Predictions of a model fitted to DFT (not calculations).

1. LaSe contact to AlN(000-1): ML-r²SCAN with HSE06 band edges (remark: this method failed a lab check) Schottky barrier height for electrons 3.0 eV
2. TiGa3 contact to ZnTe(001): ML-r²SCAN with HSE06 band edges (remark: this method failed a lab check) Schottky barrier height for electrons 1.2 eV
3. Zr2Cu contact to ZnS(001): ML-r²SCAN with HSE06 band edges (remark: this method failed a lab check) Schottky barrier height for electrons 1.0 eV
4. LuSi contact to Ge(001): ML-r²SCAN with HSE06 band edges (remark: this method failed a lab check) Schottky barrier height for electrons 0.3 eV
5. Hf2Ga contact to ZnS(001): ML-r²SCAN with HSE06 band edges (remark: this method failed a lab check) Schottky barrier height for electrons 1.0 eV
6. LaSi2 contact to AlN(10-10): ML-r²SCAN with HSE06 band edges (remark: this method failed a lab check) Schottky barrier height for electrons 2.3 eV
7. MgGa2 contact to SiGe(001): ML-r²SCAN with HSE06 band edges (remark: this method failed a lab check) Schottky barrier height for electrons 0.6 eV
8. Mo2S3 contact to AlN(0001): ML-r²SCAN with HSE06 band edges (remark: this method failed a lab check) Schottky barrier height for electrons 1.9 eV
9. ScGa2 contact to GaSb(001): ML-r²SCAN with HSE06 band edges (remark: this method failed a lab check) Schottky barrier height for electrons 0.3 eV
10. Ti contact to SiGe(110): ML-r²SCAN with HSE06 band edges (remark: this method failed a lab check) Schottky barrier height for electrons 0.6 eV
11. MgY contact to Si(001), with interfacial Ge: ML-r²SCAN with HSE06 band edges (remark: this method failed a lab check) Schottky barrier height for electrons 0.1 eV
12. ZrIr3 contact to H-terminated diamond(001): ML-r²SCAN with HSE06 band edges (remark: this method failed a lab check) Schottky barrier height for electrons 4.4 eV
13. TaB2 on AlN(000-1): ML-r²SCAN with HSE06 band edges (remark: this method failed a lab check) Schottky barrier height for electrons 2.5 eV
14. Be on 4H-SiC(0001): ML-r²SCAN with HSE06 band edges (remark: this method failed a lab check) Schottky barrier height for electrons 0.9 eV
15. ZrAs contact to AlN(0001): ML-r²SCAN with HSE06 band edges (remark: this method failed a lab check) Schottky barrier height for electrons 2.4 eV
16. TiPt8 on Si(110), with segregated Te: ML-r²SCAN with HSE06 band edges (remark: this method failed a lab check) Schottky barrier height for electrons 0.5 eV
17. YPd3 contact to diamond(001): ML-r²SCAN with HSE06 band edges (remark: this method failed a lab check) Schottky barrier height for electrons 4.4 eV
18. ZrNi2Ga contact to InAlAs2(110): ML-r²SCAN with HSE06 band edges (remark: this method failed a lab check) Schottky barrier height for electrons 0.4 eV
19. Y5Si3 contact to Ga2AsP(001): ML-r²SCAN with HSE06 band edges (remark: this method failed a lab check) Schottky barrier height for electrons 0.7 eV
20. ErGa3 contact to Si(001), with interfacial S: ML-r²SCAN with HSE06 band edges (remark: this method failed a lab check; 4f levels left out) Schottky barrier height for electrons 0.2 eV
21. Ti2N contact to AlGaAs2(110): ML-r²SCAN with HSE06 band edges (remark: this method failed a lab check) Schottky barrier height for electrons 0.8 eV
22. ScAs contact to O-terminated diamond(111): ML-r²SCAN with HSE06 band edges (remark: this method failed a lab check) Schottky barrier height for electrons 3.9 eV
23. TiNi2Ga contact to F-terminated diamond(110): ML-r²SCAN with HSE06 band edges (remark: this method failed a lab check) Schottky barrier height for electrons 0.8 eV
24. RhIn contact to Si(111), with interfacial Sc: ML-r²SCAN with HSE06 band edges (remark: this method failed a lab check) Schottky barrier height for electrons 0.5 eV
25. WNi4 contact to ZnO(000-1): ML-r²SCAN with HSE06 band edges (remark: this method failed a lab check) Schottky barrier height for electrons 0.1 eV
26. Hf3Ge2 contact to ZnS(110): ML-r²SCAN with HSE06 band edges (remark: this method failed a lab check) Schottky barrier height for electrons 1.1 eV
27. LaPb3 on SiGe(001): ML-r²SCAN with HSE06 band edges (remark: this method failed a lab check) Schottky barrier height for electrons 0.4 eV
28. Ag3Sn contact to O-terminated diamond(001): ML-r²SCAN with HSE06 band edges (remark: this method failed a lab check) Schottky barrier height for electrons 3.0 eV
29. ScPt contact to Ge(001): ML-r²SCAN with HSE06 band edges (remark: this method failed a lab check) Schottky barrier height for electrons 0.3 eV
30. NbB2 on β-Ga2O3(001): ML-r²SCAN with HSE06 band edges (remark: this method failed a lab check) Schottky barrier height for electrons 0.3 eV
31. Zr2Ga contact to Si(001), with interfacial Bi: ML-r²SCAN with HSE06 band edges (remark: this method failed a lab check) Schottky barrier height for electrons 0.3 eV
32. YSe on diamond(001): ML-r²SCAN with HSE06 band edges (remark: this method failed a lab check) Schottky barrier height for electrons 4.5 eV